Machine-learning estimates, not calculations

| Compound | Theory | Remark | Work of separation W_sep [J m-2] |
|---|---|---|---|
| Al3Sc(111)/Ta2O5(100) interface | ML-r2SCAN+rVV10 | this method failed a lab check: a work of adhesion's change between two substrates | 1.32 |
| hexagonal Ti2AlC(0001)/cubic SrPd2(100) interface | ML-r2SCAN+rVV10 | - | 3.26 |
| tetragonal CuAu(101)/CdI2-type PdTe2(0001) interface | ML-r2SCAN+rVV10 | - | 1.32 |
| rhombohedral Al2O3(0001)/trigonal CaZn2As2(0001) interface | ML-r2SCAN+rVV10 | - | 1.02 |
| Pm-3m Ti3AlN(100) on I-4 Ni3P(110) | ML-r2SCAN+rVV10 | - | 3.42 |
| P63/mmc Er(0001) on C2/c CaAl4O7(100) | ML-r2SCAN+rVV10 | this method failed a lab check: work of separation | 1.74 |
| Fd-3m LiZn(100) on I4/mmm Rb2HgO2(001) | ML-r2SCAN+rVV10 | this method failed a lab check: work of separation | 0.71 |
| P63/mmc Ti2AlC(0001) on R-3c Ti2O3(0001) | ML-r2SCAN+rVV10 | - | 3.38 |
| P63/mmc TiSe(10-10) on Fm-3m Ni(111) | ML-r2SCAN+rVV10 | - | 2.65 |
| orthorhombic CaAg(001)/orthorhombic RuB2(110) interface | ML-r2SCAN+rVV10 | - | 2.47 |
| orthorhombic CaAg(010)/orthorhombic Pt3Ge2(101) interface | ML-r2SCAN+rVV10 | - | 2.31 |
| hexagonal close-packed Lu(10-10)/tetragonal Hf2Si(001) interface | ML-r2SCAN+rVV10 | - | 3.34 |
| Fddd TiGe2(010) on Pa-3 PdAs2(111) | ML-r2SCAN+rVV10 | - | 2.11 |
| P63mc GaN(11-20) on P4/nmm CaHCl(001) | ML-r2SCAN+rVV10 | - | 0.92 |
| MAX-phase Zr2InN(0001)/hexagonal YGa2(10-11) interface | ML-r2SCAN+rVV10 | - | 3.04 |
| orthorhombic TlAgTe(001)/rhombohedral RbSmSe2(10-14) interface | ML-r2SCAN+rVV10 | - | 0.56 |